{"formula": "PdCu3 contact on BAs(001)", "xc": "ML-r²SCAN with HSE06 band edges", "remark": "this method failed a lab check", "barrier height ΦBn [eV]": 1.38}